Predictions of a model fitted to DFT for known or invented materials

ML-DFT (r2SCAN) predicts that B and Mo on each other's sites in Mn3GeB10Mo11 in Cmcm, no. 63 (charge: 0) has a formation energy of a close antisite pair of 4.61 eV.
ML-r2SCAN+rVV10 gives Y and Te on each other's sites in Y4Te3 in R-3m, no. 166 (charge: 0) a formation energy of a close antisite pair of 4.17 eV.
ML-DFT (r2SCAN) predicts that Ge and Sr on each other's sites in SrRh2Ge4 in P21/c, no. 14 (charge: 0) has a formation energy of a close antisite pair of 3.13 eV.
ML-r2SCAN+rVV10 gives Ge and Mg on each other's sites in Mg2GeSe4 in Ama2, no. 40 (charge: 0) a formation energy of a close antisite pair of 1.49 eV.
ML-DFT (r2SCAN) predicts that Ca and Y on each other's sites in CaY2Si3O10 in P21/m, no. 11 (charge: 0) has a formation energy of a close antisite pair of 1.08 eV.
ML-DFT (r2SCAN) gives Ba and Sr on each other's sites in BaSr3In4 in P4/mmm, no. 123 (charge: 0) a formation energy of a close antisite pair of -0.01 eV.
ML-DFT (r2SCAN) gives Pd and Ca on each other's sites in PdCa in P63/mmc, no. 194 (charge: 0) a formation energy of a close antisite pair of 3.23 eV.
ML-DFT (r2SCAN) gives Rh and Nb on each other's sites in Nb4Rh17Te4 in C222, no. 21 (charge: 0) a formation energy of a close antisite pair of 1.71 eV.
ML-r2SCAN+U gives Ca and Ni on each other's sites in Ca7Ni2Te4O20 in R-3, no. 148 (charge: 0) a formation energy of a close antisite pair of 1.73 eV.
ML-DFT (r2SCAN) predicts that Hf and Zn on each other's sites in HfZn2Si in P4/mmm, no. 123 (charge: 0) has a formation energy of a close antisite pair of 2.14 eV.
ML-DFT (r2SCAN) gives Sn and Zn on each other's sites in HfZn2Sn in P4/mmm, no. 123 (charge: 0) a formation energy of a close antisite pair of 0.48 eV.
ML-DFT (r2SCAN) predicts that Fe and Ir on each other's sites in Fe3Ir in Pm-3n, no. 223 (charge: 0) has a formation energy of a close antisite pair of 0.40 eV.
ML-DFT (r2SCAN) predicts that Ta and Al on each other's sites in Ta5Al3 in C2/m, no. 12 (charge: 0) has a formation energy of a close antisite pair of 1.07 eV.
ML-DFT (r2SCAN) gives Al and Ge on each other's sites in AlInGeO5 in P-1, no. 2 (charge: 0) a formation energy of a close antisite pair of 0.79 eV.
ML-DFT (r2SCAN) gives Cu and Ge on each other's sites in Ta3Cu4Ge2 in P-62m (charge: 0) a formation energy of a close antisite pair of 1.00 eV.
ML-DFT (r2SCAN) predicts that Sr and Hf on each other's sites in Sr2HfN3 in P-1 (charge: 0) has a formation energy of a close antisite pair of 2.61 eV.
ML-DFT (r2SCAN) gives Ge and Co on each other's sites in La3Co4Ge4 in Immm, no. 71 (charge: 0) a formation energy of a close antisite pair of 0.98 eV.
ML-DFT (r2SCAN) gives Ga and Ge on each other's sites in MnGaGe in P4/nmm, no. 129 (charge: 0) a formation energy of a close antisite pair of 0.21 eV.
ML-DFT (r2SCAN) gives Cr and P on each other's sites in CrP4 in P-1, no. 2 (charge: 0) a formation energy of a close antisite pair of 3.24 eV.
ML-DFT (r2SCAN) gives Sb and Te on each other's sites in Sb5Te4 in I4/m, no. 87 (charge: 0) a formation energy of a close antisite pair of 0.16 eV.
ML-r2SCAN+U predicts that Mn and Na on each other's sites in Na2MnSiO4 in Pc, no. 7 (charge: 0) has a formation energy of a close antisite pair of 0.92 eV.
ML-DFT (r2SCAN) predicts that Pt and In on each other's sites in Be6Pt3In in P21/m (charge: 0) has a formation energy of a close antisite pair of 1.00 eV.
ML-DFT (r2SCAN) gives Co and Al on each other's sites in Sn3Co2Al in P4/mmm, no. 123 (charge: 0) a formation energy of a close antisite pair of 1.60 eV.
ML-DFT (r2SCAN) gives Al and Rh on each other's sites in Rh2Al9 in P21/c (charge: 0) a formation energy of a close antisite pair of 2.10 eV.
ML-DFT (r2SCAN) predicts that Mg and Sn on each other's sites in SrAg6Sn3Mg in P-6m2, no. 187 (charge: 0) has a formation energy of a close antisite pair of 0.27 eV.
ML-DFT (r2SCAN) gives Rh and Sn on each other's sites in Er3TiSn4Pd2Rh3 in Pmmm, no. 47 (charge: 0) a formation energy of a close antisite pair of 1.88 eV.
ML-DFT (r2SCAN) gives Mg and Nd on each other's sites in NdMg2Pd9 in P4/mmm (charge: 0) a formation energy of a close antisite pair of -0.23 eV.
ML-DFT (r2SCAN) gives Al and Ga on each other's sites in Sc2AlGa3Sn12 in P-6m2 (charge: 0) a formation energy of a close antisite pair of -0.15 eV.
ML-DFT (r2SCAN) predicts that Ge and Cr on each other's sites in Cr3Ge in Pmm2, no. 25 (charge: 0) has a formation energy of a close antisite pair of 1.64 eV.
ML-DFT (r2SCAN) gives La and Y on each other's sites in La3YO6 in Ia-3, no. 206 (charge: 0) a formation energy of a close antisite pair of -0.19 eV.
ML-r2SCAN+U predicts that V and Na on each other's sites in Na2V2PIO10 in P213 (charge: 0) has a formation energy of a close antisite pair of 3.17 eV.
ML-DFT (r2SCAN) predicts that Al and Ge on each other's sites in Al2GeS5 in Pnnm (charge: 0) has a formation energy of a close antisite pair of 0.37 eV.